Estimated by a model fitted to DFT

Formula & Space group & Case & Functional & Remark & Result \\
\hline
HfO$_{2}$ (hafnium oxide) & Pca2$_{1}$ & N interstitial defect adjacent to substitutional S on the O site & ML-HSE06 hybrid DFT & - & association energy for S$_{\mathrm{O}}^{-1}$ + N$_{\mathrm{i}}^{-1}$ → (S$_{\mathrm{O}}$-N$_{\mathrm{i}}$)$^{-2}$ (isolated defects minus complex) 0.31 eV \\
Si (silicon) & - & substitutional Au adjacent to substitutional Au & ML-HSE06 hybrid DFT & - & association energy for Au$_{\mathrm{Si}}^{-1}$ + Au$_{\mathrm{Si}}^{0}$ → (Au$_{\mathrm{Si}}$-Au$_{\mathrm{Si}}$)$^{-1}$ (isolated defects minus complex) 1.57 eV \\
4H-SiC & P63mc & Hf on C's site next to a vacancy of C & estimated HSE06 hybrid DFT & - & association energy for Hf$_{\mathrm{C}}^{0}$ + Vac$_{\mathrm{C}}^{-1}$ → (Hf$_{\mathrm{C}}$-Vac$_{\mathrm{C}}$)$^{-1}$ (isolated defects minus complex) 2.68 eV \\
baddeleyite (zirconia) & - & substitutional Nb on the Zr site adjacent to substitutional Cl on the O site & ML-HSE06 hybrid DFT & - & association energy for E$_{F}$ at the CBM (isolated defects minus complex) 0.53 eV \\
ordered Hf$_{0.5}$Zr$_{0.5}$O$_{2}$ & Pc & substitutional Mn on the Hf site adjacent to substitutional B on the Zr site, an ordered alloy & ML-predicted HSE06 hybrid DFT & shallow levels aren't counted & (0/-1) acceptor level above the valence band 1.56 eV \\
h-boron nitride & P6$_{3}$/mmc & O interstitial defect adjacent to substitutional Mo on the B site & ML-predicted HSE06 hybrid DFT & - & association energy for Mo$_{\mathrm{B}}^{+2}$ + O$_{\mathrm{i}}^{0}$ → (Mo$_{\mathrm{B}}$-O$_{\mathrm{i}}$)$^{+2}$ (isolated defects minus complex) 1.97 eV \\
alpha-alumina & R$\bar{3}$c & O self-interstitial adjacent to substitutional Fe on the Al site & ML-estimated HSE06 hybrid DFT & shallow levels aren't counted & (-2/-3) triple acceptor level above the valence band 5.27 eV \\
anatase TiO2 & I41/amd & Fe on Ti's site next to a vacancy of Ti & ML-estimated HSE06 hybrid DFT & shallow levels aren't counted & (0/-1) acceptor level above the valence band 1.54 eV \\
InP (indium phosphide) & - & substitutional Nb on the In site adjacent to substitutional C on the P site & surrogate HSE06 hybrid DFT & - & association energy for E$_{F}$ at the VBM (isolated defects minus complex) 0.8 eV \\
bixbyite indium oxide & Ia$\bar{3}$ & F interstitial defect adjacent to substitutional Fe on the In site & estimated HSE06 hybrid DFT & - & association energy for neutral defects (isolated defects minus complex) 0.29 eV \\
alpha-quartz SiO2 & P3221 & K on Si's site next to Sb on Si's site & surrogate HSE06 hybrid DFT & shallow levels aren't counted & (+2/+1) double donor level above the valence band 0.74 eV \\
AlN (aluminum nitride) & - & substitutional Sn on the Al site adjacent to substitutional O on the N site & surrogate HSE06 hybrid DFT & shallow levels aren't counted & (0/-2) transition level above the valence band 5.26 eV \\
Si$_{2}$N$_{2}$O (disilicon dinitride oxide) & Cmc2$_{1}$ & H interstitial defect adjacent to substitutional Ag on the Si site & surrogate HSE06 hybrid DFT & - & association energy for Ag$_{\mathrm{Si}}^{-2}$ + H$_{\mathrm{i}}^{+1}$ → (Ag$_{\mathrm{Si}}$-H$_{\mathrm{i}}$)$^{-1}$ (isolated defects minus complex) 2.81 eV \\
InGaZnO$_{4}$ (IGZO) & P2/m & substitutional P on the O site adjacent to substitutional B on the In site, an ordered alloy & ML-estimated HSE06 hybrid DFT & - & association energy for B$_{\mathrm{In}}^{0}$ + P$_{\mathrm{O}}^{-1}$ → (B$_{\mathrm{In}}$-P$_{\mathrm{O}}$)$^{-1}$ (isolated defects minus complex) 1.05 eV \\
ZnO (zinc oxide) & - & substitutional Zr on the Zn site adjacent to substitutional Cu on the Zn site & estimated HSE06 hybrid DFT & shallow levels aren't counted & (+2/+1) double donor level below the conduction band 0.68 eV \\
alpha-quartz GeO2 & P3121 & C on O's site next to P on Ge's site & ML-HSE06 hybrid DFT & - & association energy for C$_{\mathrm{O}}^{0}$ + P$_{\mathrm{Ge}}^{+1}$ → (C$_{\mathrm{O}}$-P$_{\mathrm{Ge}}$)$^{+1}$ (isolated defects minus complex) 0.34 eV \\
beta-gallium oxide & - & O self-interstitial adjacent to substitutional S on the O site & ML-HSE06 hybrid DFT & - & association energy for E$_{F}$ at midgap (isolated defects minus complex) 1.07 eV \\
MgO (magnesium oxide) & - & substitutional Ti on the Mg site adjacent to substitutional La on the Mg site & ML-estimated HSE06 hybrid DFT & shallow levels aren't counted & (+3/+2) triple donor level below the conduction band 3.86 eV \\
diamond (carbon) & - & Cl interstitial defect adjacent to substitutional Cl & estimated HSE06 hybrid DFT & - & association energy for Cl$_{\mathrm{C}}^{+1}$ + Cl$_{\mathrm{i}}^{0}$ → (Cl$_{\mathrm{C}}$-Cl$_{\mathrm{i}}$)$^{+1}$ (isolated defects minus complex) 2.73 eV \\